Surrogate-model predictions

## GeO2 (P42/mnm), vanadium migration by the interstitial mechanism, rutile, charge +2
ML-estimated DFT (r2SCAN) results
migration barrier: 1.16 eV

## cubic SiC (#216), tin–vacancy pair moving on the carbon sublattice, 3C, q = -2
estimated DFT (r2SCAN) results
migration barrier: 5.62 eV

## monoclinic HfO2 (#14), interstitial nitrogen diffusion, monoclinic, q = +3
surrogate DFT (r2SCAN) results
migration barrier: 1.55 eV